SrZnSi3Sn5O18 in No. 137 was studied in ML-DFT (r2SCAN), where its high-frequency dielectric constant equals 3.49.
the Si–a-Al0.7Si0.3O1.2N0.3 interface was studied in ML-r²SCAN with hybrid band edges (remark: a learned potential made the glass; this method failed a lab check), where its conduction band offset (Al0.7Si0.3O1.2N0.3 relative to Si) equals 1.60 eV.